Estimates from a network trained on simulations for possibly hypothetical materials:

| Compound | Symmetry | Case | Theory | Result |
|---|---|---|---|---|
| SrCa₂BiP | P4/mmm | (113) surface | ML-r2SCAN+rVV10 | γ_surf 0.76 J/m2 |
| PbReO₄F | C2/m | - | ML-r2SCAN+rVV10 | estimated band gap Eg 3.54 eV |